Surrogate-model predictions

Compound  Space group  Case  Functional  Remark  Result
HfO2  Pca21  migration of interstitial Pd, polar orthorhombic, charge +2  estimated HSE06  -  migration barrier 2.38 eV
quartz (SiO2)  P3221  P on O's site next to Zr on Si's site  estimated HSE06  -  association energy for P_O(+2) + Zr_Si(0) → P_O–Zr_Si(+2) 1.81 eV
SiC  F-43m  vacancy-mediated H diffusion, 3C, on Si's site, paired with a vacancy of Si, charge +1  estimated r2SCAN  -  migration barrier 4.23 eV
wurtzite GaN  P63mc  Mo at a site normally held by Ga paired with As at a site normally held by Ga at nearest-neighbour distance  ML-predicted HSE06  -  energy lowering upon pairing, As_Ga(0) + Mo_Ga(+1) → As_Ga–Mo_Ga(+1) 0.59 eV
β-Ga2O3  -  Al_Ga substitutional defect with one P atom in place of a host Ga atom as its nearest neighbour  estimated HSE06  -  reaction energy gain for Al_Ga(0) + P_Ga(0) → Al_Ga–P_Ga(0) 0.04 eV
diamond cubic Si  Fd-3m  one Ag atom in place of a host Si atom and the Mn_i defect on neighbouring sites  ML-predicted HSE06  shallow levels aren't counted  ε(+1/0) referenced to the valence band edge 0.33 eV
wurtzite ZnO  P63mc  Cr atom at an interstitial site beside substitutional N on the O sublattice  surrogate HSE06  shallow levels aren't counted  ε(+3/+2) referenced to the valence band edge 0.2 eV
wurtzite AlN  -  As atom occupying a N site paired with a Ni_i interstitial  estimated HSE06  -  pair binding energy at total charge +4 -0.89 eV
monoclinic ZrO2  P21/c  Cd on Zr's site next to Na on Zr's site  ML-estimated HSE06  -  energy released by the reaction Cd_Zr(-2) + Na_Zr(-3) → Cd_Zr–Na_Zr(-5) -0.94 eV